Surrogate-model predictions for possibly hypothetical materials

Compound & Symmetry & System & Method & Remark & Result \\
\hline
MAX-phase Ti$_2$AlN(0001)/monoclinic Te$_2$O$_5$(001) stack & - & - & ML-r²SCAN+rVV10 with HSE06 band edges & this method failed a lab check & barrier height Φ$_{Bn}$ 0.7 eV \\
B$_2$MoO$_6$(011) slab & P2$_1$ & - & ML-r²SCAN & - & E$_{surf}$ 0.4 J/m2 \\
Ti$_3$C$_2$Cl$_2$ contact to ML HfS$_2$ & - & - & ML-r²SCAN+rVV10 & - & energy per unit area to separate the interface into unrelaxed slabs 0.2 J/m2 \\
AlBIn$_2$Ir$_3$(10$\bar{1}$0) slab & P3$_1$21 & - & ML-GGA-PBEsol & - & work function φ 4.5 eV \\
Ca$_{10}$LaScSe$_{12}$ & P$\bar{4}$3m & - & ML-r²SCAN+rVV10 & - & plasma energy 1.9 eV \\
Al$_2$In$_3$LaO$_9$(100) slab & Pnma & - & ML-RPBE & - & RPBE-calculated oxygen adsorption energy ΔE_O* 2.4 eV \\
Ga$_2$MgO$_4$(101) slab & Pnma & - & ML-r²SCAN & - & ionization energy 6.9 eV \\
Ba$_3$Ga$_6$Ir$_2$Pd$_3$ & C2/m & - & ML-r²SCAN & - & electrical resistivity at 300 K 62 uOhm cm \\
Nd3Dy3Ni3As8Au3 & P-1 & - & ML-r²SCAN & without LO-TO splitting & highest-frequency Γ mode without LO–TO splitting 244 cm^-1 \\
Ba$_2$O$_8$Sn$_3$ & C2/m & La-for-Ba substitution (La$_\text{Ba}$) & ML-HSE & further charges may be stable & donor level (+1/0) above E$_v$ 3.9 eV \\
Cu$_2$S$_4$SiZn(010) slab & Pmn2$_1$ & - & an ML model of the study of adsorption in HSE06 (starting from r²SCAN+rVV10's structures) & - & O adsorption energy (HSE06) 1.9 eV \\
In$_{0.125}$Ga$_{0.875}$As$_{0.1875}$Sb$_{0.8125}$/HgSe heterojunction (substrate: In$_{0.0625}$Al$_{0.9375}$Sb(001)) & - & - & ML-HSE06 + spin-orbit coupling & this method failed a lab check & VBO (In$_{0.125}$Ga$_{0.875}$As$_{0.1875}$Sb$_{0.8125}$ relative to HgSe) 0.7 eV \\
glassy Si$_{36}$Zr$_{5.4}$O$_{10.6}$N$_{48.1}$ & - & - & ML-r²SCAN+rVV10 & a learned potential made the glass & E-modulus 207 GPa \\
Pn-3m SiC2N4(110) on Pm-3m ScAl3(110) & - & - & ML-r²SCAN+rVV10 & this method failed a lab check & work of interfacial separation 1.0 J/m2 \\
amorphous Y56B44 oxynitride with 38% N & - & - & ML-r²SCAN with HSE06's shift & a learned potential made the glass; this method failed a lab check & estimated E$_{Tauc}$ 4.1 eV \\
KO$_{24}$Sc$_2$Sn$_8$V$_4$ & R$\bar{3}$ & - & ML-r²SCAN & - & estimated bandgap energy 0.0 eV \\
Cs2KTlAs2 & C2/c & - & ML-r²SCAN+rVV10 & - & hole effective mass m$_p$* 1.4 m_0 \\
O$_6$SnTe$_2$(010) slab & Pbcn & - & ML-r²SCAN & - & E$_{surf}$ 0.6 J/m2 \\
Ce$_2$O$_4$SiTe & Pbcm & - & ML-r²SCAN+U & - & average electron effective mass 21 m_0 \\
crystalline NbZrC$_2$ gate on Al$_2$O$_3$ & - & - & ML-r²SCAN & a learned potential made the glass & work per unit area to separate the interface without relaxation 1.3 J/m2 \\
BaO$_3$Tl & Imma & - & ML-r²SCAN, quasi-harmonic to first order & - & average linear CTE at 300 K (r2SCAN) 16 10⁻⁶/K \\
Ba2ZnO3 & C2/c & La on Ba's site & ML-r²SCAN with HSE06 band edges & further charges may be stable & donor level (+1/0) above E$_v$ 4.2 eV \\
HgSSr & P3m1 & - & ML-r²SCAN+rVV10 & without LO-TO splitting & highest-frequency Γ mode without LO–TO splitting 211 cm^-1 \\
Ag3PO4(110) [P-43n] grown on LiCoO2(0001) [R-3m] & - & - & ML-r²SCAN+rVV10 with HSE06 band edges & - & VBO (Ag$_3$PO$_4$ relative to LiCoO$_2$) 0.3 eV \\